Estimates, from a fitted model

# ML-estimated elastic stiffness constant C44 [GPa]; ML-estimated thermal conductivity [W/(m K)]; ML-estimated bulk modulus [gigapascals]
K3HCr2O8 10.7, 1.6, 25.2
HoNi2P2C 79, 13, 165
TaI4F 7.2, 0.71, 13.2
Er0.05Ho0.95O4V 48.6, 7.3, 138
ZrTaMo 50.0, 24, 173
Mo5Si1.4Ga1.6 115, 13, 228
CaAsCl5 8.4, 0.9, 14.5
BeLiICl2 8.1, 1.1, 16.0
Ag0.99Au0.01 47.3, 420, 104
Hg0.92Cd0.08Cl 8.3, 0.43, 19.8
VHoS4 (I41/amd) 23.7, 2.9, 65
Be2H3Br 9.4, 7.3, 15.8
SnCd2 (Fm-3m) 16.0, 38, 45.6
Gd1.9Ca0.1BaO4 55, 1.4, 109
In0.97Ga0.03SbS4 18.3, 1.5, 24.4
MnO3F 13.0, 2.4, 17.6